Approximate values: calculated results with some random noise added.

For a system consisting of a nearest-neighbor Si_Al–Ga_Al pair in theta-alumina, the approximate r²SCAN metastable transition level ε(0/+) measured from the VBM is about 5.42 eV.
The approximate r2SCAN (VASP, on a learned potential's structure, mesh ang: 32) number for the segregation energy normalized by the number of defects of a Σ5(210) grain boundary in Cu with C in hole 1 is about -0.71 eV.
Question: For a nearest-neighbor V_N–C_B pair in h-boron nitride (remark: C_B–v_N can rearrange into a lower defect), what is the binding energy of the complex for C_B (q = +1) + V_N (q = 0) -> (C_B-V_N) (q = +1) (positive means attraction) in approximate PBE0? Answer: about 0.84 eV.
Estimated E_seg (bulk → site) for B for Si in plane 5 (site 1, with 4 Si as neighbours) at a contact of amorphous Ti0.50Si0.50 on Si, sample 5 (approximate r2SCAN (VASP, relaxed, cells: 2)): about -0.62 eV.
Our approximate HSE06 + SOC estimate of the band offset CBM(In₀.₅₆₂₅Ga₀.₄₃₇₅As₀.₆₈₇₅Sb₀.₃₁₂₅) − CBM(In₀.₆₈₇₅Ga₀.₃₁₂₅As₀.₈₁₂₅Sb₀.₁₈₇₅) for the interface of In₀.₆₈₇₅Ga₀.₃₁₂₅As₀.₈₁₂₅Sb₀.₁₈₇₅ with In₀.₅₆₂₅Ga₀.₄₃₇₅As₀.₆₈₇₅Sb₀.₃₁₂₅, pseudomorphic on GaSb(110) is 0.37 eV.
In this work, the monovacancy formation energy for Ru migration by the vacancy mechanism in Ag (Fm-3m, fcc, on Ag's site, paired with a vacancy of Ag) at the approximate r²SCAN level is about 0.4 eV.
Result for diffusion of the Cu_Be-V_Be complex in wurtzite beryllium oxide (P6₃mc, -2 charge state, unpaired electrons: 1), approximate HSE06 level, highest saddle-point energy for solute jumps: about 0.9 eV.
We consider a nearest-neighbor P_Si–F_O pair in zircon-type hafnium silicate, for which the approximate r²SCAN metastable acceptor ionization energy (-/0) is about 5.9 eV.
The E_seg (relative to bulk Al₀.₂₅Ga₀.₇₅N) that approximate r²SCAN assigns to F as an interstitial at the interface of Al0.25Ga0.75N on GaN(0001) (0.95×10¹⁴ per cm²) is about -0.08 eV.
Approximate HSE06 energy difference ΔE (Si site in the bulk-like region of Si₀.₅Ge₀.₅ minus main interfacial site) for substitutional Be on Ge or Si sites at the Si₀.₅Ge₀.₅/Si(110) interface (1.19×10¹⁴/cm²) (remark: the alloy is an ordered stand-in): -0.12 eV.
